Surrogate-model predictions for real and hypothetical materials:

With ML-r2SCAN + SOC, we obtain for FO4ReSr in Pmn21, #31 a CB spin splitting of 7 meV.